Estimated by a model fitted to DFT

According to ML-estimated HSE, substitutional titanium on the gallium site adjacent to carbon in an interstitial position in zinc blende GaAs has a pair binding energy (Fermi energy at the valence band edge, isolated defects minus complex) of 0.21 eV.
At the estimated HSE level, Be on Hf's site next to Li on Zr's site in HfZrO4 (space group Pc) (an ordered alloy) shows a pair binding energy (Fermi energy at mid-gap, isolated defects minus complex) of -0.56 eV.
At the ML-estimated HSE level, substitutional zinc adjacent to vanadium in an interstitial position in diamond cubic Si shows a pair binding energy (neutral defects, isolated defects minus complex) of 2.62 eV.
At the ML-predicted HSE level, substitutional tin on the lanthanum site adjacent to a vacant oxygen site in hexagonal La₂O₃ (space group P3̄m1) shows a pair binding energy (neutral defects, isolated defects minus complex) of 1.87 eV.
At the ML-estimated HSE level, potassium in an interstitial position adjacent to nickel in an interstitial position in m-HfO₂ shows a pair binding energy ((Kᵢ–Niᵢ)⁺² formed from Kᵢ⁺¹ + Niᵢ⁺¹, isolated defects minus complex) of -0.14 eV.
According to ML-estimated HSE, substitutional oxygen on the nitrogen site adjacent to vanadium in an interstitial position in h-BN has a pair binding energy ((O_N–vanadiumᵢ)⁺³ formed from O_N⁺¹ + vanadiumᵢ⁺², isolated defects minus complex) of -2.56 eV.
At the estimated HSE level, B on Ga's site next to Sn on In's site in CuAu-I ordered InGaAs2 (space group P-4m2) (an ordered alloy) shows a pair binding energy ((B_Ga–Sn_In)⁺¹ formed from B_Ga⁰ + Sn_In⁺¹, isolated defects minus complex) of -0.04 eV.
According to estimated HSE, substitutional sulfur on the silicon site adjacent to manganese in an interstitial position in zinc blende SiGe (an ordered alloy) has a pair binding energy ((S_Si–Mnᵢ)⁺² formed from S_Si⁺¹ + Mnᵢ⁺¹, isolated defects minus complex) of 0.38 eV.
According to ML-predicted HSE, substitutional hafnium on the gallium site adjacent to fluorine in an interstitial position in wurtzite GaN has a pair binding energy ((Hf_Ga–Fᵢ)⁺¹ formed from Hf_Ga⁺¹ + Fᵢ⁰, isolated defects minus complex) of 0.58 eV.
At the surrogate HSE level, substitutional carbon on the oxygen site adjacent to substitutional cadmium on the aluminum site in alpha-Al₂O₃ shows a pair binding energy ((C_O–Cd_Al)⁺² formed from C_O⁺³ + Cd_Al⁻¹, isolated defects minus complex) of 2.22 eV.
At the ML-estimated HSE level, F on O's site next to Nb on Zr's site in ZrSiO4 (space group I41/amd) shows a pair binding energy ((F_O–Nb_Zr)⁰ formed from F_O⁺¹ + Nb_Zr⁻¹, isolated defects minus complex) of 0.76 eV.
According to ML-predicted HSE, Sc on Sn's site next to Ta on Sn's site in rutile SnO2 (space group P42/mnm) has a pair binding energy ((Sc_Sn–Ta_Sn)⁰ formed from Sc_Sn⁻¹ + Ta_Sn⁺¹, isolated defects minus complex) of 0.74 eV.
According to ML-estimated HSE, Li on Ce's site next to Mn on Ce's site in ceria (CeO2) (space group Fm-3m) has a pair binding energy ((Li_Ce–Mn_Ce)⁺¹ formed from Li_Ce⁰ + Mn_Ce⁺¹, isolated defects minus complex) of 0.77 eV.
According to ML-predicted HSE, substitutional carbon on the oxygen site adjacent to substitutional magnesium on the hafnium site in hafnon (HfSiO₄) has a pair binding energy (neutral defects, isolated defects minus complex) of 6.02 eV.
At the ML-predicted HSE level, substitutional gallium adjacent to sodium in an interstitial position in Ge-I shows a pair binding energy (neutral defects, isolated defects minus complex) of 1.15 eV.
At the surrogate HSE level, substitutional indium on the titanium site adjacent to substitutional rhenium on the titanium site in rutile TiO₂ shows a pair binding energy ((In_Ti–Re_Ti)⁺² formed from In_Ti⁻¹ + Re_Ti⁺³, isolated defects minus complex) of 0.26 eV.
At the estimated HSE level, W on In's site next to interstitial Co in bixbyite In2O3 (space group Ia-3) shows a pair binding energy (Fermi energy at the conduction band edge, isolated defects minus complex) of -0.43 eV.
At the ML-estimated HSE level, substitutional niobium on the aluminum site adjacent to a vacant nitrogen site in wurtzite AlN (space group P6₃mc) shows a pair binding energy ((Nb_Al–Va_N)⁻² formed from Nb_Al⁻¹ + Va_N⁻¹, isolated defects minus complex) of 3.3 eV.
According to estimated HSE, substitutional hafnium on the carbon site adjacent to substitutional phosphorus on the silicon site in 4H-SiC (space group P6₃mc) has a pair binding energy (neutral defects, isolated defects minus complex) of 0.83 eV.
At the surrogate HSE level, fluorine in an interstitial position adjacent to nitrogen in an interstitial position in alpha-quartz SiO₂ (space group P3₂21) shows a pair binding energy (neutral defects, isolated defects minus complex) of 3.17 eV.
According to ML-predicted HSE, substitutional iron on the zirconium site adjacent to substitutional titanium on the zirconium site in monoclinic ZrO₂ (space group P2₁/c) has a pair binding energy (Fermi energy at mid-gap, isolated defects minus complex) of 0.09 eV.
At the ML-HSE level, Al on Si's site next to Zn on Si's site in beta-Si3N4 (space group P63/m) shows a pair binding energy ((Al_Si–Zn_Si)⁻² formed from Al_Si⁻¹ + Zn_Si⁻¹, isolated defects minus complex) of -0.32 eV.
At the estimated HSE level, substitutional scandium on the beryllium site adjacent to copper in an interstitial position in wurtzite BeO (space group P6₃mc) shows a pair binding energy (Fermi energy at mid-gap, isolated defects minus complex) of -0.38 eV.
At the surrogate HSE level, antisite indium on the phosphorus sublattice adjacent to substitutional sulfur on the phosphorus site in zinc blende InP (space group F4̄3m) shows a pair binding energy (neutral defects, isolated defects minus complex) of 0.76 eV.